Estimated by a model fitted to DFT

rhombohedral Ti5Al2C3(0001)/tetragonal Mn2Au(110) was studied in ML-predicted r²SCAN+rVV10, where its interfacial work of separation equals 3.51 J/m2.
Within ML-predicted r²SCAN+rVV10, tantalum nitride (10-11) (P-6m2)/cubic cadmium selenide (111)A (remark: this method failed a lab check: work of separation) is found to have an interfacial work of separation of 2.43 J/m2.